These calculated values have been blurred a little, so none is exact

| Crystal | System | Method | Remark | Trap level E_t − E_v (+/0) [eV] |
|---|---|---|---|---|
| monoclinic HfO₂ | In atom occupying a Hf lattice site paired with a Sn atom occupying a Hf lattice site | approximate DFT-HSE06 | the host may rearrange around In_Hf–Sn_Hf(+1) | 0.8 |